Estimates for ideal, clean interfaces

Crystal  Functional  Work of separation [J/m^2]
orthorhombic Y$_{3}$TaO$_{7}$(010)/cubic rubidium chloride (100) junction  ML-predicted r²SCAN+rVV10  0.59